Task: estimate the ML model of the study of adsorption in HSE06 (starting from r2SCAN's structures) result for a (100)-oriented surface of GeMg6O8 in Fm-3m.
Answer: E_ads of H2O (HSE06) -1.05 eV

Q: What does ML-r2SCAN+rVV10 with HSE06 band edges give for monolayer SnSe contacted by Sb(01-12) (remark: this method failed a lab check)?
A: The Schottky barrier height for electrons is 0.85 eV.

Q: What does ML-r²SCAN give for GeOSc in P4/nmm?
A: The bulk modulus is 105 GPa.

Q: What does ML-HSE06 give for BaPdS5Tb2 in P4/mbm?
A: The electronic part of the relative permittivity (εel) is 7.04.

Q: What does ML-r2SCAN+U and HSE06 give for iron(III) oxyfluoride in P213?
A: The electronic part of the relative permittivity (εel) is 4.15.

Q: What does ML-r²SCAN give for Al2CuGePb2O9 in Pbcn?
A: The formation energy from the elements is -1.95 eV/atom.

Task: estimate the ML-r2SCAN+rVV10 result for La2NaInSe4 in Cmcm.
Answer: hole eff. mass 0.91 m_0

Task: estimate the ML-r²SCAN result for Ge3Mo2O6W in R-3m.
Answer: modulus of rigidity 60 GPa

Q: What does ML-r2SCAN+rVV10 give for RaS4SiZn in Ama2?
A: The low-frequency dielectric constant is 8.2.

Task: estimate the ML-r²SCAN result for Fe7Se13Si3 in Cc.
Answer: bulk modulus 35.0 GPa

Q: What does ML-r²SCAN give for Hf3Ca on amorphous ZrO2 (remark: a learned potential made the glass)?
A: The W_sep (unrelaxed) is 3.55 J/m².

Q: What does ML-r2SCAN with HSE06 band edges give for interstitial H in Mg2NbN3 in Cmc21 (remark: further charges may be stable)?
A: The trap level Et − Ev (1+/0) is 2.95 eV.

Task: estimate the ML-r²SCAN result for a neutral cobalt monovacancy (V(Co)) in CoO2Sn in R-3m (Co-rich conditions).
Answer: formation energy 1.60 eV

Task: estimate the ML-r2SCAN+rVV10 result for K2PbSnCl6 in P21/c.
Answer: estimated electronic band gap 2.53 eV

Q: What does ML-r²SCAN give for the (001) surface of Sc2CuO4 in Cmce?
A: The ionization energy is 5.95 eV.

Task: estimate the ML-r2SCAN+rVV10 result for monolayer SnS contacted by Ru(0001).
Answer: Wad (unrelaxed) 2.34 J/m²